Surrogate-model predictions for materials that may not exist:

| formula | method | remark | W_sep [J/m2] |
|---|---|---|---|
| ZrTe (11-20)/RbSmO2 (10-14) interface | ML-r²SCAN+rVV10 | this method failed a lab check | 1.08 |
| Tb (0001)/CuBSe2 (110) interface | ML-r²SCAN+rVV10 | this method failed a lab check | 2.40 |
| Pmmn Ag3Sn(100) on Ia-3 AgSbF6(110) | ML-r²SCAN+rVV10 | this method failed a lab check | 0.77 |
| Ta3N5 (001)/PbS (110) interface | ML-r²SCAN+rVV10 | this method failed a lab check | 1.02 |
| Fd-3m MgAl2O4(111) on R3c BiFeO3(11-20) | ML-r²SCAN+rVV10 | this method failed a lab check | 2.90 |
| ZnTiO3 (0001)/CuGaS2 (110) interface | ML-r²SCAN+rVV10 | this method failed a lab check | 0.90 |
| As2Se3 (010)/NaYS2 (10-14) interface | ML-r²SCAN+rVV10 | this method failed a lab check | 0.34 |
| TiC (100)/LiF (100) interface | ML-r²SCAN+rVV10 | this method failed a lab check | 0.42 |